Estimated by a model fitted to DFT

At the ML-predicted r2SCAN+rVV10 level, Pt(100) on Cu₂O(110) (remark: this method failed a lab check: work of separation) shows a work of separation per unit area of 2.46 J/m^2.

At the ML-predicted r2SCAN+rVV10 level, Pnma IrGe(011) on P4/mmm NbRu(110) shows a work of separation per unit area of 4.1 J/m^2.

At the ML-predicted r2SCAN+rVV10 level, NbB₂(0001) on ZnGeAs₂(101) (remark: this method failed a lab check: work of separation) shows a work of separation per unit area of 2.76 J/m^2.

According to ML-predicted r2SCAN+rVV10, Pm-3m BaMoO3(100) on I4/mcm W2B(211) has a work of separation per unit area of 3.01 J/m^2.

According to ML-predicted r2SCAN+rVV10, Ag₂F(01-11) on AgAlO₂(10-10) (remark: this method failed a lab check: work of separation) has a work of separation per unit area of 1.11 J/m^2.

At the ML-predicted r2SCAN+rVV10 level, Ge₂As₂Te₅(0001) on rhombohedral MoS₂(0001) shows a work of separation per unit area of 0.29 J/m^2.

At the ML-predicted r2SCAN+rVV10 level, ScPt(110) on CuAl₂(110) shows a work of separation per unit area of 2.65 J/m^2.

At the ML-predicted r2SCAN+rVV10 level, NbSi₂(0001) on Ni(100) shows a work of separation per unit area of 4.99 J/m^2.

At the ML-predicted r2SCAN+rVV10 level, W₂B(101) on LaS(100) shows a work of separation per unit area of 2.01 J/m^2.

At the ML-predicted r2SCAN+rVV10 level, AgGaS₂(101) on orthorhombic SrZrO₃(001) shows a work of separation per unit area of 1.2 J/m^2.

According to ML-predicted r2SCAN+rVV10, R-3m Sr2NI(11-20) on Pnma Ca2Ge(001) has a work of separation per unit area of 0.82 J/m^2.

According to ML-predicted r2SCAN+rVV10, cubic La(100) on Ir₃Si₄(100) has a work of separation per unit area of 3.22 J/m^2.

At the ML-predicted r2SCAN+rVV10 level, Mg(0001) on Cu₃VS₄(110) (remark: this method failed a lab check: work of separation) shows a work of separation per unit area of 1.01 J/m^2.

According to ML-predicted r2SCAN+rVV10, La₂SiO₅(100) on TlF₃(101) has a work of separation per unit area of 1.85 J/m^2.

According to ML-predicted r2SCAN+rVV10, HoTl(110) on cubic GaN(110) (remark: this method failed a lab check: work of separation) has a work of separation per unit area of 2.16 J/m^2.

According to ML-predicted r2SCAN+rVV10, Pd₄S(001) on Co₂AlSi₂(01-11) has a work of separation per unit area of 3.79 J/m^2.

At the ML-predicted r2SCAN+rVV10 level, I4/mmm In(101) on P4/nmm ThOS(001) (remark: this method failed a lab check: work of separation) shows a work of separation per unit area of 0.53 J/m^2.

According to ML-predicted r2SCAN+rVV10, ZrRu(100) on CuMnAs(001) has a work of separation per unit area of 3.81 J/m^2.

At the ML-predicted r2SCAN+rVV10 level, Pd₄Se(001) on K₂O(111) (remark: this method failed a lab check: work of separation) shows a work of separation per unit area of 1.17 J/m^2.

According to ML-predicted r2SCAN+rVV10, TiN(100) on TiAl(001) has a work of separation per unit area of 2.87 J/m^2.

At the ML-predicted r2SCAN+rVV10 level, Cu₂CdGeTe₄(001) on cubic GaN(100) shows a work of separation per unit area of 1.66 J/m^2.

At the ML-predicted r2SCAN+rVV10 level, ZrSi₂(001) on NbB(111) shows a work of separation per unit area of 3.81 J/m^2.

According to ML-predicted r2SCAN+rVV10, CaGe₂O₅(010) on Si(100) has a work of separation per unit area of 1.5 J/m^2.

According to ML-predicted r2SCAN+rVV10, ScF₃(100) on LaYO₃(100) has a work of separation per unit area of 1.62 J/m^2.

According to ML-predicted r2SCAN+rVV10, Ti₅Al₂C₃(0001) on Al(100) has a work of separation per unit area of 3.91 J/m^2.

According to ML-predicted r2SCAN+rVV10, Ti₃SiC₂(0001) on WB(001) has a work of separation per unit area of 5.33 J/m^2.

At the ML-predicted r2SCAN+rVV10 level, Hf₃AlN(021) on MoP₂(010) shows a work of separation per unit area of 3.83 J/m^2.

At the ML-predicted r2SCAN+rVV10 level, LaGaO₃(010) (orthorhombic perovskite type) covered by Ir(001) (remark: this method failed a lab check: a work of adhesion's change between two substrates) shows an interface separation energy of 2.26 J/m^2.

At the ML-predicted r2SCAN+rVV10 level, ZrSi₂(010) on Sr₂Ge(001) (remark: this method failed a lab check: work of separation) shows a work of separation per unit area of 1.83 J/m^2.

According to ML-predicted r2SCAN+rVV10, Pnma PdSi(101) on Pm-3m MgAg(100) has a work of separation per unit area of 2.32 J/m^2.

According to ML-predicted r2SCAN+rVV10, P6/mmm TaB2(10-11) on Pm-3m ScPt3(111) has a work of separation per unit area of 3.46 J/m^2.

According to ML-predicted r2SCAN+rVV10, MgB₂(10-11) on Rh₂S₃(001) (remark: this method failed a lab check: work of separation) has a work of separation per unit area of 2.16 J/m^2.